Approximate values: calculated results with some random noise added.

We consider Si0.5Ge0.5 on (001) Si with P substitution for either Ge or Si at the interface (areal density 1.69 × 10¹⁴ cm⁻²) (remark: the alloy is an ordered stand-in), for which the approximate HSE06 hybrid DFT energy with respect to the main interfacial site when replacing Si in the silicon interior is -0.02 eV.
Entry for diffusion of the Mo_Co-v_Co complex in Co (No. 194, hcp): approximate r2SCAN meta-GGA diffusion activation energy Q = 2.34 eV.
Within approximate r2SCAN meta-GGA, the metastable (2+/3+) level relative to the valence band maximum for the (S_O + Li_Ga) complex in β-Ga2O3 comes to 1.40 eV.
For monolayer WSi2N4/Ti2CCl2 (remark: this method failed a lab check: a barrier's change between two contacts, against spectra), the n-type SBH expected from approximate r2SCAN+rVV10 with HSE06 band edges is 2.00 eV.
Estimated binding energy of the complex (neutral pair from neutral constituents, isolated defects minus complex) for F on O's site next to Sc on Mg's site in MgO (Fm-3m) (approximate HSE06 hybrid DFT): about 0.40 eV.
The approximate r2SCAN+rVV10 value of the ideal work of separation for the orthorhombic YSi(010)/orthorhombic Ag3Sn(021) interface is 2.47 J m-2.
Checked the approximate r2SCAN meta-GGA metastable (+/2+) level relative to the valence band maximum for the (Sn_Ga + O_As) complex in GaAs and got -0.35 eV.
The approximate r2SCAN meta-GGA functional places the free energy of solute segregation to grain boundaries for gold in titanium at 850 K at -0.3 eV.
Based on approximate r2SCAN (VASP, relaxed, spin orbit: False), the change in electron barrier height (ΔΦB,n) for substitutional Sn on Si site 9 (6 Ti and 3 Si neighbors) in the film of the amorphous Ti0.50Si0.50/Si contact (sample 1) is estimated at -0.08 eV.
With approximate r2SCAN meta-GGA, the 2D migration barrier in the (0 0 1) plane for diffusion of the In_Ta-v_Ta complex in TaN (No. 187, WC-type) is 4.05 eV.
The approximate HSE06 hybrid DFT value of the (+/2+) level relative to the valence band maximum for the (F_i + Al_Ga) complex in InGaZnO4 (No. 10, chemically ordered alloy) (remark: Al_Ga–F_i(+1) can rearrange into a lower defect; Al_Ga–F_i can rearrange into a lower defect) is about -0.10 eV.
In approximate HSE06 hybrid DFT, the binding energy of the complex (Fermi level at the conduction band minimum, isolated defects minus complex) associated with Zr on Si's site next to a vacancy of Si in alpha-quartz SiO2 (P3221) (remark: Zr_Si–v_Si(-4) can rearrange into a lower defect; Zr_Si–v_Si(-4) has rearranged away from the named sites; Zr_Si–v_Si(-4) may not be converged; Zr_Si–v_Si can rearrange into a lower defect; v_Si(-4) may not be converged) is 1.47 eV.
Density functional theory with approximate HSE06+SOC puts the VBO (In0.375Al0.625As relative to AlAs0.5Sb0.5) for an InAlAs (In content 37.5%)/AlAsSb (Sb content 50%) heterostructure, (110) orientation, at the in-plane lattice constant of InP at about -0.17 eV.
